ML-r2SCAN+rVV10 with HSE06 band edges gives the cubic AlSb(110)/cubic ZnGa₂O₄(111) interface an Ev(AlSb) - Ev(ZnGa₂O₄) of 3.38 eV.
ML-r2SCAN+rVV10 with HSE06 band edges predicts that the orthorhombic AlGaN₂(010) [wurtzite (10-10)]/cubic Rb₂TeCl₆(100) interface has an Ev(AlGaN₂) - Ev(Rb₂TeCl₆) of 0.85 eV.
ML-r2SCAN+rVV10 with HSE06 band edges gives C2/c BiO2(111) on R-3c TeO3(01-12) an Ev(BiO₂) - Ev(TeO₃) of 1.09 eV.
ML-r2SCAN+rVV10 with HSE06 band edges gives the cubic Ba₂MgWO₆(110)/rhombohedral CaCN₂(01-12) interface an Ev(Ba₂MgWO₆) - Ev(CaCN₂) of -1.29 eV.
ML-r2SCAN+rVV10 with HSE06 band edges predicts that the tetragonal MgGeP₂(101)/hexagonal CuI(10-10) interface has an Ev(MgGeP₂) - Ev(CuI) of -0.24 eV.
ML-r2SCAN+rVV10 with HSE06 band edges gives the cubic GaN(110)/orthorhombic OsSb₂(010) interface an Ev(GaN) - Ev(OsSb₂) of -1.28 eV.
ML-r2SCAN+rVV10 with HSE06 band edges gives the monoclinic ZrSe₃(001)/cubic LaAlO₃(100) interface an Ev(ZrSe₃) - Ev(LaAlO₃) of 0.65 eV.
ML-r2SCAN+rVV10 with HSE06 band edges predicts that the orthorhombic HfGeTe₄(010)/cubic ZrO₂(111) interface has an Ev(HfGeTe₄) - Ev(ZrO₂) of 3.08 eV.
ML-r2SCAN+rVV10 with HSE06 band edges predicts that the monoclinic TiS₃(001)/orthorhombic CaNb₂O₄(100) interface, lattice match 2 has an Ev(TiS₃) - Ev(CaNb₂O₄) of -0.36 eV.
ML-r2SCAN+rVV10 with HSE06 band edges gives the orthorhombic LaOS(110)/orthorhombic Ta₃N₅(001) interface an Ev(LaOS) - Ev(Ta₃N₅) of 0.76 eV.
ML-r2SCAN+rVV10 with HSE06 band edges gives the cubic K₂Te(110)/SnSe(100) (Pnma) interface, lattice match 2 an Ev(K₂Te) - Ev(SnSe) of -0.72 eV.
ML-r2SCAN+rVV10 with HSE06 band edges gives the hexagonal BeO(11-20)/tetragonal AgAlTe₂(110) interface an Ev(BeO) - Ev(AgAlTe₂) of -3.88 eV.
ML-r2SCAN+rVV10 with HSE06 band edges predicts that P-6m2 GaSe(0001) on R-3m RbTbS2(0001) (remark: 4f levels left out) has an Ev(GaSe) - Ev(RbTbS₂) of -1.34 eV.
ML-r2SCAN+rVV10 with HSE06 band edges gives the hexagonal GaN(10-10)/cubic SrF₂(111) interface an Ev(GaN) - Ev(SrF₂) of 4.15 eV.
ML-r2SCAN+rVV10 with HSE06 band edges gives the orthorhombic La₂TiO₅(100)/tetragonal BaSrTi₂O₆(110) [perovskite (100)] interface an Ev(La₂TiO₅) - Ev(BaSrTi₂O₆) of -0.09 eV.
ML-r2SCAN+rVV10 with HSE06 band edges gives the hexagonal MoSe₂(0001)/rhombohedral InGaZnO₄(11-20) interface an Ev(MoSe₂) - Ev(InGaZnO₄) of 1.29 eV.